Estimates for ideal, clean interfaces

[ML-estimated r2SCAN+rVV10] P63/mmc CuScO2(11-20) on Fm-3m LiF(100): work of separation = 0.77 J/m²
[ML-estimated r2SCAN+rVV10] Pnma YF3(010)/P6_3/mmc BN(0001): work of separation = 0.27 J/m²
[ML-estimated r2SCAN+rVV10] P6_3/mmc WB2(0001)/R-3m CuInO2(01-12) (remark: this method failed a lab check: work of separation): work of separation = 2.66 J/m²
[ML-estimated r2SCAN+rVV10] P63/mmc Os(0001) on Pm-3m BaNbO3(111): work of separation = 3.62 J/m²
[ML-estimated r2SCAN+rVV10] Pnma IrGe(101)/I222 Ag2BaSnSe4(010) (remark: this method failed a lab check: work of separation): work of separation = 1.26 J/m²
[ML-estimated r2SCAN+rVV10] Pm-3m YPt3(100)/I4mm BaSrTi2O6(110) [perovskite (100)] (remark: this method failed a lab check: work of separation): work of separation = 2.91 J/m²
[ML-estimated r2SCAN+rVV10] Pt(001) on a Ta-terminated tungsten carbide-type TaN(10−11) substrate (remark: this method has passed no lab check, and failed one on pairs that react): work of separation = 5.76 J/m²
[ML-estimated r2SCAN+rVV10] I-43d Y2C3(100)/Cmc2_1 Cs2Se3(010) (remark: this method failed a lab check: work of separation): work of separation = 1.42 J/m²
[ML-estimated r2SCAN+rVV10] Cr(110) on a Sb2O3(100) substrate (remark: this method failed a lab check: a work of adhesion's change between two substrates): work of separation = 0.88 J/m²
[ML-estimated r2SCAN+rVV10] Cmcm SrSn(001)/P6_3/mmc Ru(0001): work of separation = 2.23 J/m²
[ML-estimated r2SCAN+rVV10] Pm-3m BaNbO3(111) on Fm-3m SrCl2(111) (remark: this method failed a lab check: work of separation): work of separation = 0.68 J/m²
[ML-estimated r2SCAN+rVV10] P6_3/mmc Nb4AlC3(0001)/F-43m GaAs(100) (remark: this method failed a lab check: work of separation): work of separation = 2.9 J/m²
[ML-estimated r2SCAN+rVV10] I4/mmm In(101) on I4/mmm RbAgO(101) (remark: this method failed a lab check: work of separation): work of separation = 0.53 J/m²
[ML-estimated r2SCAN+rVV10] P4/mmm NbRu(111)/Pnma GeSe(100) (remark: this method failed a lab check: work of separation): work of separation = 2.79 J/m²
[ML-estimated r2SCAN+rVV10] I4/mmm WSi2(001) on Pm-3n V3Si(110): work of separation = 4.96 J/m²
[ML-estimated r2SCAN+rVV10] Fm-3m DyH2(111) on Pm-3n Nb3Pt(111): work of separation = 2.84 J/m²